Machine-learning estimates, not calculations

estimated r²SCAN+rVV10 predicts that TmAu(100) covered by Pt(100) has a W_sep of 5.21 J m-2.

estimated r²SCAN+rVV10 predicts that R-3m AgInO2(11-20) on Pnma SrZnO2(100) has a W_sep of 1.19 J m-2.

estimated r²SCAN+rVV10 predicts that RuP2(001) covered by In(101) (remark: this method failed a lab check: work of separation) has a W_sep of 1.98 J m-2.

estimated r²SCAN+rVV10 predicts that I4/mmm SrGa4(101) on R-3m CuInO2(11-20) (remark: this method failed a lab check: work of separation) has a W_sep of 1.55 J m-2.

estimated r²SCAN+rVV10 gives P63/mmc Mo2GaC(0001) on Fm-3m MnS(100) (remark: this method failed a lab check: work of separation) a W_sep of 2.3 J m-2.

estimated r²SCAN+rVV10 predicts that InTaO4(110) covered by In4Te3(010) has a W_sep of 0.62 J m-2.

estimated r²SCAN+rVV10 predicts that Fd-3m LaRu2(100) on Pm-3m LaAlO3(100) (remark: this method failed a lab check: work of separation) has a W_sep of 2.12 J m-2.

estimated r²SCAN+rVV10 predicts that MgAu(111) covered by LaRh2(111) has a W_sep of 2.16 J m-2.

estimated r²SCAN+rVV10 gives Nb21S8(100) covered by In(110) a W_sep of 2.22 J m-2.

estimated r²SCAN+rVV10 predicts that CuBr(111)A covered by rhombohedral Al2O3(0001) has a W_sep of 0.72 J m-2.

estimated r²SCAN+rVV10 predicts that Au(001) on LaInO3(010) (orthorhombic perovskite structure) (remark: this method failed a lab check: a work of adhesion's change between two substrates) has a W_sep of 1.64 J m-2.

estimated r²SCAN+rVV10 predicts that Cmcm TaB(010) on Pm-3m Na3OCl(110) (remark: this method failed a lab check: work of separation) has a W_sep of 0.87 J m-2.

estimated r²SCAN+rVV10 gives Pb(111) on Re-ended ReB2(0001) (rhenium diboride structure) (remark: this method has passed no lab check, and failed one on pairs that react) a W_sep of 2.55 J m-2.

estimated r²SCAN+rVV10 gives Fm-3m YH2(110) on Fm-3m ErSb(100) a W_sep of 1.34 J m-2.

estimated r²SCAN+rVV10 gives cubic LaAlO3(110) covered by tetragonal YSi2(001) (remark: this method failed a lab check: work of separation) a W_sep of 1.22 J m-2.

estimated r²SCAN+rVV10 gives P63/mmc La(0001) on R-3 ScCl3(0001) (remark: this method failed a lab check: work of separation) a W_sep of 0.71 J m-2.